# Properties predicted by machine learning for possibly hypothetical materials

Within ML-DFT-r2SCAN, tetragonal Sc₈Ru₅Cu [I4̄, No. 82] is found to have a bulk elastic modulus of 112 GPa.
Within ML-DFT-r2SCAN, a (010) slab of monoclinic Ba₅Pb₄ [P2₁/c, No. 14] is found to have a specific surface energy of 0.50 J m-2.
C16H11BrCl2O2 [P-1] was studied in ML-r²SCAN+rVV10, where its CBM effective mass equals 7.0 m_e.
Within ML-r²SCAN+rVV10, amorphous tantalum silicon barium oxide (Ta₀.₅Si₀.₃₉Ba₀.₁₁O₂.₁₄) (remark: a learned potential made the glass) is found to have a modulus of elasticity in tension of 70 GPa.
a-SiScTiON (24.3 at.% Si, 11.9 at.% Sc, 2.3 at.% Ti, 42.4 at.% O and 19.1 at.% N) was studied in an ML model of a learned potential, where its mass density ρm equals 2.99 g/cm^3.
Within ML-DFT-r2SCAN, tetragonal Zr₂Be₂Mg [P4/mbm, No. 127] is found to have a formation enthalpy of -0.10 eV atom⁻¹.
Within ML-r²SCAN+rVV10, cubic Fe₄N(100) on top of trigonal BaMg₂P₂(0001) (remark: this method failed a lab check) is found to have a work of separation (WoS) of 2.05 J m-2.
Within ML-DFT-r2SCAN, a (21̄1̄2) slab of trigonal WAlSi [P3₂12, No. 153] is found to have a WF of 4.54 eV.
Within ML-DFT-r2SCAN, a-Si-B-O (cation ratio Si:B = 93:7) (remark: a learned potential made the glass) is found to have an ε(0) of 3.70.
a-Si-C-H-O (21 at.% C, 18 at.% H and 11 at.% O, balance Si, density 2.292 g/cm³) was studied in ML-r²SCAN+rVV10 (remark: a learned potential made the glass), where its per-atom formation energy equals -0.32 eV atom⁻¹.
Within ML-HSE06 + SOC, the In₀.₁₈₇₅Al₀.₁₂₅Ga₀.₆₈₇₅As–MgS₀.₆₂₅Se₀.₀₆₂₅Te₀.₃₁₂₅ heterointerface, strained to InP (110) (remark: this method failed a lab check) is found to have a band offset CBM(MgS₀.₆₂₅Se₀.₀₆₂₅Te₀.₃₁₂₅) − CBM(In₀.₁₈₇₅Al₀.₁₂₅Ga₀.₆₈₇₅As) of 0.97 eV.
orthorhombic KBaNbS₄ [Pnnm, No. 58] was studied in ML-r²SCAN+rVV10, where its effective mass of holes equals 1.30 m_e.
Within ML-DFT-HSE06, Si_Al in monoclinic Al₄SnSe₇ [Pc, No. 7] (remark: further charges may be stable) is found to have a (0/-) acceptor level above the valence band of 2.37 eV.
Within ML-r²SCAN with HSE06 band edges, Gd_La in triclinic La₅V₆Zn₂I₃O₃₁ [P1̄, No. 2] (remark: further charges may be stable; 4f levels left out) is found to have a (+/0) donor level above the valence band of 0.75 eV.
Within ML-DFT-r2SCAN, a (211) slab of tetragonal Nb₃Si₂ [P4/mbm, No. 127] is found to have a WF of 4.24 eV.
A (101̄1) slab of trigonal CdHfCl₆ [P3̄1c, No. 163] (from the bulk band edges) was studied in ML-r²SCAN+rVV10, where its ionisation energy equals 8.39 eV.
Fe17Nb2O4(PO4)11 [P1] was studied in ML-r²SCAN+U, where its G-modulus equals 39.4 GPa.
Within ML-r²SCAN+rVV10, a-Ba-Ta-S (32 at.% Ta and 21 at.% S, balance Ba) (remark: a learned potential made the glass) is found to have a modulus of elasticity in tension of 27.9 GPa.
TaB2 on AlN(000-1) was studied in ML-DFT-r2SCAN, where its specific interfacial energy equals 1.58 J m-2.
Within ML-DFT-r2SCAN, an isolated Rh solute atom in hexagonal scandium [P6₃/mmc, No. 194] is found to have a solution enthalpy referenced to the pure solute element of -1.12 eV.
Within ML-DFT-r2SCAN, rhombohedral BiGaF₆ [R3̄, No. 148] (remark: without LO-TO splitting) is found to have a highest optical phonon frequency at Γ of 572 cm^-1.
cubic Mg₃AlIrRu₃ [Im3̄m, No. 229] was studied in ML-DFT-PBEsol, where its G-modulus equals 73 GPa.
Within ML-DFT-r2SCAN, Ca3Ag2Ga7 [R-3m] is found to have a room-temperature resistivity of 20.8 μΩ-cm.
Within ML-DFT-r2SCAN, the ZnTe(110)–Yb₃Si₅ interface is found to have a specific interfacial energy of 0.05 J m-2.
Within ML-r²SCAN+rVV10, orthorhombic BeAt₂ [Ibam, No. 72] (remark: without LO-TO splitting) is found to have a highest optical phonon frequency at Γ of 473 cm^-1.
Within ML-DFT-r2SCAN, orthorhombic ScSb₂RhSe₂ [Imma, No. 74] is found to have a bulk elastic modulus of 85 GPa.
Within ML-r²SCAN+rVV10, amorphous titanium lanthanum oxide (Ti₀.₆₂La₀.₃₈O₁.₈₁) (remark: a learned potential made the glass) is found to have a per-atom formation energy of -3.56 eV atom⁻¹.
A (105) slab of orthorhombic Ti₃Al₂Fe₁₄Ge₂ [Immm, No. 71] was studied in ML-DFT-r2SCAN, where its WF equals 4.43 eV.
Within ML-r²SCAN+rVV10, C2/c Nb2O5(100) on Pm-3m BaSnO3(110) (remark: this method failed a lab check) is found to have a work of separation (WoS) of 1.50 J m-2.
A (111) slab of orthorhombic SmRe₂SiC [Cmcm, No. 63] was studied in ML-DFT-r2SCAN, where its specific surface energy equals 2.16 J m-2.
Within ML-DFT-r2SCAN, amorphous Si85Y10Sc5 oxynitride with 38% N (remark: a learned potential made the glass) is found to have a ΔE_form of -2.23 eV atom⁻¹.
Within ML-r²SCAN, quasi-harmonic to first order, LaScIn2 [Fm-3m] is found to have a mean linear thermal expansion coefficient at 300 K from r2SCAN of 15.6 10⁻⁶/K.